Properties predicted by machine learning (not first-principles results):

formula	symmetry	case	functional	remark	result
Ru(0001) on Li2SiO3(100) (lithium metasilicate structure)	-	-	ML-r2SCAN+rVV10	-	interlayer distance at the interface 2.36 Å
tetragonal SrGa2Te4	I-4, no. 82	-	ML-r2SCAN+rVV10 and r2SCAN	-	effective e_33 along the optimum direction 0.28 C/m2
tetragonal CuInSiS4	I-4, no. 82	silicon antisite on the indium site, at the allowed chemical potentials that minimize its formation energy	ML-r2SCAN with HSE06 band edges	further charges may be stable	defect formation energy of the +1 charge state for E_F at the valence band edge -0.71 eV
trigonal Mg3Sb2(0001) covered by tetragonal BaHI(001)	-	-	ML-r2SCAN+rVV10	-	interface dipole potential step ΔV -0.07 eV